Surrogate-model predictions

Formula, Method, Remark, Work of separation [J/m²]
anti-ThCr2Si2-type Gd2BiO2(101)/hexagonal YGa2(10-11) interface, ML-estimated r2SCAN+rVV10, -, 1.37
P63/mmc Zn(0001) on P-1 Ca2V2O7(100), ML-estimated r2SCAN+rVV10, this method failed a lab check: work of separation, 0.75
tetragonal Dy2O2Te(103)/rhombohedral Ca2PI(0001) interface, ML-estimated r2SCAN+rVV10, -, 0.24
cubic FeRh(111)/hcp Os(0001) interface, ML-estimated r2SCAN+rVV10, -, 4.56
P4/mmm FePd(001) on P63/mmc Dy(0001), ML-estimated r2SCAN+rVV10, -, 3.61
hexagonal Nb2GaC(10-10)/antifluorite Mg2Si(110) interface, ML-estimated r2SCAN+rVV10, this method failed a lab check: work of separation, 1.72
fcc Ni(100)/oP10-CrB4(100) interface, ML-estimated r2SCAN+rVV10, -, 5.08
fcc Ni(100)/rutile RuO2(110) interface, ML-estimated r2SCAN+rVV10, -, 2.62
Imma BaAg2(112) on Fd-3m PrMg2(100), ML-estimated r2SCAN+rVV10, -, 1.54
rhombohedral Al2O3(0001)/palmierite-type Sr3V2O8(0001) interface, ML-estimated r2SCAN+rVV10, -, 1.94
P63/mmc Hf3Al3C5(0001) on Fddd TiSi2(010), ML-estimated r2SCAN+rVV10, -, 2.54
Pb(001) bonded to rutile-structured TiO2(101), ML-estimated r2SCAN+rVV10, this method failed a lab check: a work of adhesion's change between two substrates, 0.47
orthorhombic CaTi2O4(001)/cubic GaN(100) interface, ML-estimated r2SCAN+rVV10, this method failed a lab check: work of separation, 2.78
D03 LaMg3(111)/D022 NbGa3(001) interface, ML-estimated r2SCAN+rVV10, -, 2.18
hexagonal WS2(0001)/rhombohedral PrAlO3(0001) interface, ML-estimated r2SCAN+rVV10, -, 0.44
Fm-3m Co2MnGa(100) on P-421m BaTe3(001), ML-estimated r2SCAN+rVV10, this method failed a lab check: work of separation, 2.27
orthorhombic YGe(001)/TiSi2(111) [Fddd] interface, ML-estimated r2SCAN+rVV10, -, 2.05
hexagonal Zr(10-11)/tetragonal AgGaSe2(103) interface, ML-estimated r2SCAN+rVV10, this method failed a lab check: work of separation, 2.79
cubic Mo3Si(111)/hexagonal Sc2O2S(0001) interface, ML-estimated r2SCAN+rVV10, this method failed a lab check: work of separation, 1.95
Pm-3m TaIr3(111) on C2/m Nb6C5(11-1), ML-estimated r2SCAN+rVV10, -, 3.89
orthorhombic MoP2(010)/orthorhombic Ca2Ge(001) interface, ML-estimated r2SCAN+rVV10, this method failed a lab check: work of separation, 1.5
cubic PtSn2(110)/monoclinic BiO2(11-1) interface, ML-estimated r2SCAN+rVV10, this method failed a lab check: work of separation, 1.6
orthorhombic NdGaO3(100)/rhombohedral RbTmO2(10-14) interface, ML-estimated r2SCAN+rVV10, -, 1.25
CuZn(110) bonded to La2SiO5(−101), ML-estimated r2SCAN+rVV10, this method failed a lab check: a work of adhesion's change between two substrates, 0.92